# ML estimates for materials that may not exist

ML-HSE06 gives CaSnO3 (space group I4/mcm) an estimated Eg^dir of 4.11 eV.
ML-HSE06 predicts that Cs3Li2O4 (space group Cmcm) has an estimated Eg^dir of 2.37 eV.
ML-HSE06 predicts that Ca3N3Al (space group Cmmm) has an estimated Eg^dir of 2.33 eV.
ML-HSE06 gives NaSr₂YbCr₂O₈ (space group Cm) an estimated Eg^dir of 2.54 eV.